crystal	space group	method	ε2 at 0.5 eV excluding the intraband (Drude) term
tetragonal Y2Ni3PtGe4	P-4m2	ML-DFT (r2SCAN)	52
Y8NbIrRuAu	R32	ML-DFT (r2SCAN)	60